| Crystal | Symmetry | Case | Theory | Remark | Result |
|---|---|---|---|---|---|
| KSr9Se12S6 | P-3m1 | - | ML-r2SCAN+rVV10 | - | formation energy per atom -1.70 eV/atom |
| a-Sb36Se24Te40 | - | - | ML-r2SCAN with HSE06's shift | a learned potential made the glass; this method failed a lab check | estimated Tauc band gap 0.82 eV |
| TiHgAg2Se4 | Pmn2_1, #31 | point defect Ag_Hg | ML-r2SCAN+rVV10 with HSE06 band edges | further charges may be stable | transition level ε(-1/0) measured from the VBM 0.07 eV |
| α-ThSiO4(110)/hexagonal aluminum nitride (10-10) junction | - | - | ML-r2SCAN+rVV10 with HSE06 band edges | - | valence band offset ΔE_v (positive if lower in AlN) -1.97 eV |
| SiCo6 | Cmcm, #63 | (001) surface plane | ML-r2SCAN | - | surface energy γ 2.31 J m-2 |
| Co3Al on amorphous Al2O3 with 7 O/nm² between them | - | - | ML-r2SCAN | a learned potential made the glass | W_sep (unrelaxed) 2.72 J m-2 |
| Ni5FeGe3 | P6_3/mcm, #193 | (10-10) surface plane | ML-r2SCAN | - | WF 4.85 eV |
| amorphous Sc2O3-doped SiO2 (20.5 mol% Sc2O3) | - | - | ML-r2SCAN | a learned potential made the glass | estimated bandgap with tail states 4.32 eV |
| TaLi2O3 | C2/m, #12 | point defect Vac_O | ML-HSE06 | further charges may be stable | transition level ε(0/+1) measured from the VBM 0.88 eV |
| Sr2Rb3SbO6 | C2/m, #12 | - | ML-HSE06, on the structure from r2SCAN | - | ε_∞ 3.11 |
| LiCOF3 | P2_12_12, #18 | (001) surface plane | ML-r2SCAN+rVV10 | - | VBM depth below vacuum 8.57 eV |
| Ga2CoIn3 | P4/mmm, #123 | (111) surface plane | ML-r2SCAN | - | WF 4.12 eV |